A fitted model's guesses for possibly hypothetical materials (not calculations):

Task: estimate the ML-r²SCAN+rVV10 result for the (010) face of Ga1 K1 Li6 Pa2 S9 (#2).
Answer: valence band maximum below the vacuum level 4.60 eV

Q: What does ML-r²SCAN+rVV10 give for a body-centered cubic tantalum(100)/rhombohedral calcium carbonate (10-14) junction (remark: this method failed a lab check)?
A: The ideal work of separation (W_sep) is 1.06 J/m².

Q: What does an ML model of the study of adsorption in HSE06+D4 (starting from r²SCAN's structures) give for the (211) surface of MgZn3S4 (F-43m)?
A: The HSE06+D4 adsorption energy of hydrogen is 1.33 eV.

Task: estimate the ML-r2SCAN result for LiLa(NH2)4 (C2/c).
Answer: effective hole mass 4.1 m_0

Task: estimate the ML-r²SCAN with HSE06's shift result for amorphous silicon titanium tungsten oxide (Ti/(Si+Ti+W) = 0.3, W/(Si+Ti+W) = 0.1) (remark: a learned potential made the glass; this method failed a lab check).
Answer: estimated Tauc gap 4.55 eV

Task: estimate the ML-HSE06 result for the (10-10) face of Se1 V1 (#194) (from the bulk band edges).
Answer: valence band maximum below the vacuum level 5.75 eV

Q: What does ML-r2SCAN give for Co1 Ga4 La1 (#51)?
A: The K0 is 91 GPa.

Q: What does ML-r2SCAN give for the (010) surface of Ba2Mg2ZnHgTeS5 (P-1)?
A: The valence band maximum below the vacuum level is 5.39 eV.

Q: What does ML-RPBE give for the (100) face of Ir1 O6 Pt2 (#60)?
A: The RPBE-calculated chlorine adsorption energy ΔE_Cl* is 0.06 eV.

Task: estimate the ML-HSEsol result for YSc3C3 (R3c).
Answer: estimated band gap 1.07 eV

Task: estimate the ML-r2SCAN result for Sr-doped Ir at 500 K.
Answer: Gibbs free energy of grain boundary segregation -2.29 eV

Q: What does ML-r2SCAN give for the (100) face of orthorhombic perovskite CaHfS3?
A: The surface energy is 0.70 J/m².